Crystal & Symmetry & System & Functional & Remark & Result \\
\hline
C8H12CuN2O8S2 & P21/c & - & ML-r2SCAN+rVV10 & - & hole effective mass 10.9 m₀ \\
amorphous Sn0.43Zr0.32P0.25O2.125 & - & - & ML-r2SCAN+rVV10 & a learned potential made the glass & Young's modulus (Y) 96 GPa \\
a-Al2O3–Zr3Pd interface, with 2 O/nm² at the interface & - & - & ML-r2SCAN & a learned potential made the glass; this method failed a lab check & WF_eff 3.70 eV \\
amorphous Si0.58Nb0.42OxNy (N/(N+O) = 0.05) & - & - & ML-r2SCAN+rVV10 & a learned potential made the glass & density 3.13 g/cm^3 \\
Y6Zn3Sb2Te15 & Pnma & - & ML-DD-r2SCANH with spin-orbit coupling & - & estimated band gap Eg 1.34 eV \\
(001)-oriented orthorhombic NaLi6Cu6 surface & Immm, no. 71 & - & ML-r2SCAN & - & E_surf 0.63 J m⁻² \\
triclinic C8H10YLiO10 & P-1, no. 2 & - & ML-r2SCAN+rVV10 & - & elastic shear modulus 14.7 GPa \\
monoclinic LiSH·H2O & C2/m, no. 12 & point defect W_H & ML-DD-RSH-CAM & further charges may be stable & charge-state transition level (-/0) referenced to the VBM 5.42 eV \\